- monoclinic BaCu₂Te₃ (space group C2/m), neutral Va_{Ba} center, Ba-rich: ML-r2SCAN+rVV10 unrelaxed defect formation energy 5.2 eV